At the ML-r2SCAN meta-GGA level, LaY4TiZn6 (space group Pmm2) shows a Q_LSP (−ε′/ε″) at 633 nm of 0.1. At the ML-r2SCAN meta-GGA level, Ca3Rh2Ge4 (space group P-6m2, hexagonal) shows a Q_LSP (−ε′/ε″) at 633 nm of 0.1. At the ML-r2SCAN meta-GGA level, La4Ni3Si (space group R3m) shows a Q_LSP (−ε′/ε″) at 633 nm of 0.1. At the ML-r2SCAN meta-GGA level, Y2MgSc6N3 (space group P63/mmc, hexagonal) shows a Q_LSP (−ε′/ε″) at 633 nm of 0.1. At the ML-r2SCAN meta-GGA level, PdZn5Si2 (space group Pbam) shows a Q_LSP (−ε′/ε″) at 633 nm of 0.5. At the ML-r2SCAN meta-GGA level, MgAl4Hf3N8 (space group R-3m, rhombohedral) shows a Q_LSP (−ε′/ε″) at 633 nm of 0.1. At the ML-r2SCAN meta-GGA level, Fe4AuPt2 (space group R-3m, rhombohedral) shows a Q_LSP (−ε′/ε″) at 633 nm of 0.3. According to ML-r2SCAN meta-GGA, VPd15B8 (space group Cm) has a Q_LSP (−ε′/ε″) at 633 nm of 0.1. At the ML-r2SCAN meta-GGA level, CoPtPb (space group P-62m, hexagonal) shows a Q_LSP (−ε′/ε″) at 633 nm of 0.2. At the ML-r2SCAN meta-GGA level, FeNb5Ir2 (space group P-4m2, tetragonal) shows a Q_LSP (−ε′/ε″) at 633 nm of 0.1. At the ML-r2SCAN meta-GGA level, Ba2Nb2In (space group Cmmm, orthorhombic) shows a Q_LSP (−ε′/ε″) at 633 nm of 0.1. According to ML-r2SCAN meta-GGA, Ge6Sb9Ru8Pt4 (space group R-3m) has a Q_LSP (−ε′/ε″) at 633 nm of 0.0. At the ML-r2SCAN meta-GGA level, Y6In3Si5Pt2Rh3 (space group Cmc21, orthorhombic) shows a Q_LSP (−ε′/ε″) at 633 nm of 0.0. According to ML-r2SCAN meta-GGA, EuAgF4 (space group Cmcm, orthorhombic) has a Q_LSP (−ε′/ε″) at 633 nm of 0.0. According to ML-r2SCAN meta-GGA, NbPd6Bi2 (space group P42/mnm, tetragonal) has a Q_LSP (−ε′/ε″) at 633 nm of 0.1. According to ML-r2SCAN meta-GGA, Ba2Ir4AuZn3 (space group P-4m2, tetragonal) has a Q_LSP (−ε′/ε″) at 633 nm of 0.1.